Approximate values: calculated results with some random noise added.

Approximate HSE06 + SOC puts the conduction-band edge of AlAs above that of Al0.875Ga0.125As for the Ga0.125Al0.875As/AlAs heterojunction, (110) orientation, at the in-plane lattice constant of GaAs at about 0.0 eV.
Estimated upper bound on the 3D migration barrier for F_i diffusion in rutile GeO2 (P4_2/mnm, 1+ charge state) (approximate r2SCAN meta-GGA): 2.31 eV.
For reference, the approximate r2SCAN meta-GGA impurity segregation energy (interface minus bulk Al0.25Ga0.75As) for Si in place of Al or Ga at the interface of Al0.25Ga0.75As on GaAs(001) (0.78×10¹⁴ per cm²) is 0.0 eV.
For F on O's site next to Ge on Ga's site in beta-Ga2O3 (C2/m), the binding energy (neutral pair from neutral constituents, positive = bound) at the approximate HSE06 hybrid DFT level of theory is about -0.39 eV.
The approximate r²SCAN+rVV10 with HSE06 band edges data give the valence-band edge of Bi2Te2S above that of MgCl2 for the MgCl2/Bi2Te2S vdW heterojunction (remark: this method failed a lab check: barrier for holes) as 3.71 eV.
In the approximate r²SCAN+rVV10 description of MoB2(01−12) with a Sn(100) overlayer, the work of interfacial separation per unit area is 2.53 J/m².
For Zr on Ga's site next to interstitial O in β-Ga2O3 (C2/m), the trap level Et − Ev (+/−) expected from approximate r2SCAN meta-GGA is 1.4 eV.
The approximate r2SCAN meta-GGA result for the migration barrier along [0 0 1] of Ag_i diffusion in rutile SnO2 (P4_2/mnm, 2+ charge state, unpaired electrons: 1) is about 0.01 eV.
Approximate PBE0 predicts the trap level Et − Ev (+/0) for a complex of chlorine at the oxygen position and magnesium at the gallium position (ClO–MgGa) in monoclinic Ga2O3 to be about 0.70 eV.
The binding energy (H_i• + O_i× -> (H_i–O_i)•, positive = bound) for interstitial H next to interstitial O in hexagonal La2O3 (P-3m1), according to approximate r2SCAN meta-GGA, is 0.06 eV.
Question: For a Nb(100) contact to monolayer WSSe (Se side down), what is the ideal work of separation (unrelaxed) in approximate r²SCAN+rVV10? Answer: 1.24 J/m².
Within the approximate r2SCAN meta-GGA approximation, the highest saddle-point energy for solute jumps for vacancy-assisted diffusion of substitutional nitrogen on oxygen sites in β-Ga2O3 (C2/m, 1- charge state) takes the value 3.6 eV.
